Compound, Symmetry, Theory, Remark, Result
Mg2Ta2O7, "P-31m, trigonal", ML-r2SCAN meta-GGA, without LO-TO splitting, ω_max(Γ) 899 cm-1
CaLaAgSe2S, "Cmcm, orthorhombic", ML-r2SCAN meta-GGA, -, hole effective mass mp* 1.19 m_0